orthorhombic K2PtS2(001)/cubic Ge(110) interface, lattice match 3; ML-r²SCAN+rVV10 (remark: this method failed a lab check); interfacial work of separation: 0.39 J m-2